Estimated by a model fitted to DFT

Te interstitial in charge state +2 in ZrO2 (tetragonal) was studied in estimated r2SCAN, where its kinetic barrier to long-range diffusion equals 1.65 eV.
Within estimated r2SCAN, iron migration by the interstitial mechanism in LiTaO3 in R3c (rhombohedral, charge +3) is found to have a diffusion barrier of 1.91 eV.
Within surrogate r2SCAN, the Ge_Cd-V_Cd pair in the -2 charge state in CdTe in F-43m (zinc-blende) is found to have a migration enthalpy of 1.63 eV.
Within ML-estimated HSE06, interstitial Cr diffusion in AlN in P63mc (wurtzite, charge +2) is found to have a migration enthalpy of 2.4 eV.
Within ML-predicted r2SCAN, Se_i^0 in Y2O3 in Ia-3 (bixbyite) is found to have a migration barrier of 1.16 eV.
Within ML-predicted r2SCAN, Cd hopping via vacancies in HfO2 in Pca21 (polar orthorhombic, on Hf's site, paired with a vacancy of Hf, charge -6) is found to have a migration barrier of 2.3 eV.
The 0 state of Nb interstitial in α-Al2O3 was studied in surrogate r2SCAN, where its rate-limiting migration barrier equals 2.3 eV.
Within ML-HSE06, interstitial vanadium diffusion in bulk 2H-tungsten(IV) sulfide in P6₃/mmc, no. 194 (q=+3) is found to have a migration barrier of 1.31 eV.
The 0 state of Ca substituting Si and migrating via a Si vacancy in 3C-SiC was studied in ML-r2SCAN, where its migration barrier equals 5.32 eV.
Mobile interstitial Cr with charge 0 in Ge (diamond-cubic) was studied in surrogate r2SCAN, where its energy barrier for diffusion (excluding formation) equals 0.52 eV.
Vacancy-mediated Ag diffusion in ZnSe in F-43m (zinc-blende, on Zn's site, paired with a vacancy of Zn, charge -3) was studied in surrogate HSE06, where its migration barrier equals 1.4 eV.